Estimated by a model fitted to DFT

At the ML-predicted DFT-HSE06 level, diffusion of interstitial carbon in ZrO₂ (zirconium oxide) (P4₂/nmc, no. 137) (tetragonal, q=+2) shows a migration barrier of 1.32 eV.
According to ML-predicted DFT-r2SCAN, Ga migration by the interstitial mechanism in Al2O3 (R-3c) (corundum, charge -1) has a migration barrier of 1.96 eV.
According to surrogate DFT-r2SCAN, Mn migration by the interstitial mechanism in GeO2 (P42/mnm) (rutile, charge +4) has a migration barrier of 1.36 eV.
According to estimated DFT-r2SCAN, vacancy-mediated titanium diffusion on the zinc sublattice in ZnSe (zinc(II) selenide) (F4̄3m, no. 216) (zinc-blende, q=0) has a migration barrier of 1.55 eV.